These calculated values have been blurred a little, so none is exact.

Approximate r2SCAN | a Zn substitutional on Cu complexed with a Na substitutional on Cu in cuprite Cu$_2$O | lowest energy found relative to the nearest pair (charge +1, 4.25 Å apart) | 0.13 eV
The approximate r2SCAN lowest energy found relative to the nearest pair (charge -1, 3.3 Å apart) for F on O's site next to Li on Ga's site in beta-Ga2O3 (C2/m) is 1.04 eV.
For a system consisting of As on Ge's site next to Ga on Ge's site in diamond-cubic Ge (Fd-3m), the approximate r2SCAN lowest energy found relative to the nearest pair (charge 0, 4.71 Å apart) is 0.42 eV.
We consider a Ti substitutional on Ga complexed with a N substitutional on O in monoclinic Ga$_2$O$_3$, for which the approximate r2SCAN lowest energy found relative to the nearest pair (charge 0, 4.5 Å apart) is 0.84 eV.
For reference, the approximate r2SCAN lowest energy found relative to the nearest pair (charge +1, 3.53 Å apart) for S on O's site next to Zr on Ga's site in beta-Ga2O3 (C2/m) is about -0.9 eV.
